Estimated by a model fitted to DFT

{"compound": "film of Pnnm PtGe2(110) on P4/mmm TiAl(001)", "method": "surrogate r2SCAN+rVV10", "work of separation W_sep [J/m²]": 3.74}
{"compound": "Ba(110) on SiO2(001) (α-cristobalite structure)", "method": "surrogate r2SCAN+rVV10", "remark": "this method failed a lab check: a work of adhesion's change between two substrates", "work of separation W_sep [J/m²]": 2.75}